Estimates, from a fitted model

The ML-estimated band gap of CdLa<sub>2</sub>Se<sub>4</sub> is 1.86 eV at ambient temperature.

At ambient conditions the ML-estimated specific resistance of C<sub>2</sub>Zr<sub>3</sub> is 36 μΩ cm.

Ba<sub>3</sub>Hf<sub>2</sub>Se<sub>7</sub>; ML-estimated thermal conductivity; 0.78 W/mK

OK so Hf<sub>2</sub>Mg<sub>2</sub>Mn<sub>3</sub>O<sub>12</sub>Te has an ML-estimated elastic modulus of 277 GPa.

The ML-estimated c-axis length of hexagonal AlCuMg (P-62m, #189) is 4.992 Å (room temperature).

Quick answer: SrTeWS2 has a room-temperature ML-estimated formation enthalpy of -1.1 eV per atom.

We note that Pr<sub>2</sub>Ce<sub>1.18</sub>Ti<sub>0.82</sub>O<sub>7</sub> has an ML-estimated high-frequency dielectric constant of 4.11.

P6/mmm CoC2's room-temperature ML-estimated elastic constant c33 is 188 gigapascals.

Example 2.3. Al<sub>5</sub>O<sub>12</sub>Sm<sub>3</sub> has an ML-estimated modulus of elasticity of 252 GPa.

In Ta0.1Nb0.9AlO4, ML-estimated total thermal conductivity is 4.07 W/(m K).

Ge<sub>2</sub>NaO<sub>7</sub>ScSr / ML-estimated atomic volume / 13.83 Å³

So the ML-estimated elastic constant C33 of CeMg<sub>2</sub> is 57 GPa.

The ML-estimated highest phonon frequency of GdPtIn0.15Mg0.85 is 219 cm⁻¹ at ambient temperature.

The room-temperature ML-estimated coefficient of thermal expansion of Te<sub>0.95</sub>S<sub>0.05</sub> is 31.9 ppm/K.

The ML-estimated highest optical phonon frequency of Bi0.92Al0.08Te is 170 wavenumbers.

Reminder to self: ML-estimated bandgap of In<sub>1.9</sub>P<sub>0.1</sub>S<sub>3</sub> = 2.48 electronvolts.